Neural-network predictions for known or invented materials (not first-principles results).

Compound; Symmetry; Method; Estimated energy gap [eV]
KBaP; P4/nmm; ML-HSE06; 1.43
Ti6FeBiPt2; Fm-3m; ML-HSE06; 0.00
Sn2(GaF4)F3; P21/c; ML-DD-RSH-CAM with spin-orbit coupling; 6.63
C10H24Br2HgP2; C2/c; ML-HSE06; 4.29
BaAg2SnSe4; P3121; ML-DD-RSH-CAM with spin-orbit coupling; 1.76
MoNa6O6; R-3; ML-HSE06; 3.78
GaMgAsTe; Pca2_1; ML-G0W0 with spin-orbit coupling; 2.12
Ba3SbN3; P6_3/m; ML-HSE06; 0.62
In3Al2Y4N9; P1; ML-HSE06; 2.43
AgBi2NaSe4; Cm; ML-HSE06; 1.00
Pb2NiWO6; Cm; ML-HSE06; 3.32
SnHf5Sr24O36; R-3c; ML-HSE06; 5.07
MoTiSr3O7; Imm2; ML-HSE06; 0.42
Mg2TeBr2; R-3m; ML-HSE06; 2.49
Ir8V3NbSc4Sb8; P-4; ML-HSE06; 1.10
ZnFr4As2; R-3m; ML-HSE06; 0.91